# Values estimated by a neural network for possibly hypothetical materials

crystal & space group & system & theory & remark & result \\
\hline
InIr₇Ge₂ & I4/mmm, #139 & - & ML-r2SCAN & - & free-carrier plasma frequency 3.8 eV \\
Cu2CdSiSeS3 & Cm & P on Se's site & ML-HSE06 & further charges may be stable & (0/-) level relative to the valence band maximum 0.7 eV \\
Cmcm SnSe(010) on C2/c BiVO4(010) & - & - & ML-r²SCAN+rVV10 with HSE06 band edges & - & barrier height for holes going from the film to the substrate 2.8 eV \\
non-crystalline S₈₄Ge₁₂Sb₄ & - & - & ML-r²SCAN+rVV10 & a learned potential made the glass & mass density (ρ) 2.4 g/cm^3 \\
Mo₃AlMgLiO₁₂ & Pna2₁, #33 & temperature: 300 & ML-r2SCAN & - & isotope-pure κph at room temperature, averaged over directions (BTE, r2SCAN) 1.0 W m⁻¹ K⁻¹ \\
non-crystalline SiO₂-La₂O₃-ZrO₂-Al₂O₃ (molar ratio 62.6:15.3:14.7:7.4) & - & - & ML-r²SCAN with HSE06's shift & a learned potential made the glass; this method failed a lab check & predicted Tauc gap 6.0 eV \\
amorphous Sb94Al6 oxide & - & - & an ML model of a learned potential & - & mass density (ρ) 4.3 g/cm^3 \\
junction between Al₀.₀₆₂₅Ga₀.₉₃₇₅As₀.₅₆₂₅Sb₀.₄₃₇₅ and Al₀.₅Ga₀.₅As₀.₃₇₅Sb₀.₆₂₅, (001) orientation, at the in-plane lattice constant of Zn₀.₆₂₅Cd₀.₃₇₅Se & - & - & ML-HSE06 with spin–orbit coupling & this method failed a lab check & barrier height for holes going from the first layer to the second layer 0.0 eV \\